- Mg4Ag3Tl in P4/mmm: ML-DFT-r2SCAN T_vis of a 10 nm film 21 %